# A fitted model's guesses for possibly hypothetical materials

When bilayer Sr3Se2S6Br2 is calculated with ML-r2SCAN+rVV10 (remark: this method failed a lab check), the reversible work of separation per unit interface area is 0.299 J/m2. We ran ML-r2SCAN+rVV10 on bilayer HgSeO3(H2O) (remark: this method failed a lab check) and found that its reversible work of separation per unit interface area is 0.324 J/m2.